Learned estimates of DFT results (not calculations)

[ML-DFT-r2SCAN] Ba4As2O (101) in P2_1/c: estimated E_gap at the surface = 0.88 eV